Estimates from a network trained on simulations for known or invented materials:

[ML-r2SCAN+U] Ca7Cu17O24 (Pmm2): enthalpy of formation = -1.51 eV per atom
[ML-DFT-r2SCAN] BaSr₂Ga (Cmcm): enthalpy of formation = -0.23 eV per atom
[ML-DFT-r2SCAN] Cu₂MgSiSe₄ (Pmn2₁), (010) face, from the bulk band edges: ionisation energy = 5.11 eV
[ML-DFT-r2SCAN] K₂(H₆TeO₆)(SO₄) (C2/c): bulk modulus B_0 = 28.5 GPa
[ML-r2SCAN+U] NiFeP₄O₁₂ (C2/c) (remark: without LO-TO splitting): top zone-centre optical mode = 1318 cm-1
[ML-DFT-r2SCAN] CsRbC₂O₄ (Pmc2₁), (001) face, from the bulk band edges: ionisation energy = 4.59 eV
[ML-DFT-r2SCAN] Ca₄TiN₄ (P1̄): bulk modulus B_0 = 96 GPa
[ML-DFT-r2SCAN] BaLu₂MnS₅ (I4/mcm), (112) face, from the bulk band edges: ionisation energy = 5.44 eV
[ML-DFT-r2SCAN] amorphous Zr55Al13Ta24Fe8 (remark: a learned potential made the glass): mass density = 8.40 g/cc
[ML-HSE06 + spin-orbit coupling] In₀.₈₇₅Al₀.₁₂₅As₀.₆₈₇₅P₀.₃₁₂₅/In₀.₇₅Al₀.₂₅As₀.₉₃₇₅Sb₀.₀₆₂₅ heterojunction on a (110) InP₀.₅₆₂₅Sb₀.₄₃₇₅ substrate (remark: this method failed a lab check): valence-band offset (first layer minus the second layer) = -0.10 eV
[ML-DFT-HSE06] AgScSe₃ (R3c): predicted E_gap = 1.02 eV
[ML-DFT-HSE06] Ga₇AlO₁₂ (P1̄), silicon-on-gallium substitution (Si_{Ga}) (remark: further charges may be stable): (0/+) level relative to the valence band maximum = 4.42 eV
[ML-r2SCAN+rVV10] Ga₀.₉₄Zr₀.₀₆O₁.₅₃ glass (remark: a learned potential made the glass): Young's modulus = 119 GPa
[ML-DFT-r2SCAN] Ce2Ni (Pnma): room-temperature resistivity = 137 μΩ-cm
[ML-r2SCAN with HSE06 band edges] Mg₂SiO₄ (Pnma), chlorine-on-oxygen substitution (Cl_{O}), in the growth regime where the defect forms most readily (remark: further charges may be stable): formation energy (E_F = E_g/2) = 1.70 eV
[ML-HSE06 on a learned potential's paths] KCrSeS (R3m), selenium diffusing interstitially, ion charge: 2, path: the easiest: E_mig = 0.40 eV
[ML-DFT-r2SCAN] Au₂GaSi₂ (P2₁/m): G-modulus = 27.7 GPa
[ML-r2SCAN with HSE06 band edges] Rh₂Ge/Si (110) Schottky junction (remark: this method failed a lab check): φ_Bn = 0.62 eV
[ML-r2SCAN+rVV10 with HSE06 band edges] Zr (0001) coating on LaGaO₃ (100): φ_Bn = 1.30 eV
[ML-r2SCAN with HSE06 band edges] MgCuP (Pnma), nickel-on-magnesium substitution (Ni_{Mg}), in the growth regime where the defect forms most readily (remark: further charges may be stable): formation energy (E_F = E_g/2) = 1.24 eV
[ML-DFT-r2SCAN] ZrPt2Sn3 (P-4m2): plasma frequency ω_p = 3.64 eV
[ML-DFT-r2SCAN] Au₃Lu in contact with amorphous HfO₂, with 4.5 interfacial O atoms per nm² (remark: a learned potential made the glass): unrelaxed W_ad = 4.23 J/m^2
[ML-r2SCAN and r2SCAN+rVV10] MgZnSe2 (P3m1): static dielectric constant = 8.1
[ML-DFT-r2SCAN] NdCuF6 (R-3) (remark: without LO-TO splitting): top zone-centre optical mode = 567 cm-1
[ML-DFT-r2SCAN] Ca₂Al₆SnTe₁₂ (P4/n): predicted E_gap = 1.64 eV
[ML-r2SCAN+rVV10] ML ZrSe₃ in contact with TiTe₂: work per unit area to rigidly separate the interface = 0.28 J/m^2
[ML-r2SCAN on a learned potential's paths] Ca2Hf7O16 (R-3), Ca migration by the vacancy mechanism, charge: 2, path: the easiest: E_mig = 1.35 eV
[ML-DFT-HSE06] Na₂FeP₂O₇ (P1̄), (011) face, from the bulk band edges: ionisation energy = 5.04 eV
[ML-DFT-r2SCAN] Nb4GaC3 (P-3m1): room-temperature resistivity = 39.1 μΩ-cm
[an ML model of a dielectric-dependent hybrid + spin-orbit coupling] β-In₀.₂₅Ga₁.₇₅O₃/β-Al₁.₂₅Ga₀.₇₅O₃ heterojunction on a (010) β-In₀.₂₅Ga₁.₇₅O₃ substrate (remark: this method failed a lab check): conduction-band offset (second layer minus the first layer) = 1.40 eV
[ML-r2SCAN+U] Nb2ZnCoTe2O9 (P21/c), at 300 K: κ_lat without phonon-isotope scattering = 2.86 W/m·K
[ML-r2SCAN with HSE06 band edges] CuBeGaSe₃ (Cm), niobium-on-beryllium substitution (Nb_{Be}), in the growth regime where the defect forms most readily (remark: further charges may be stable): formation energy (E_F = E_g/2) = 2.36 eV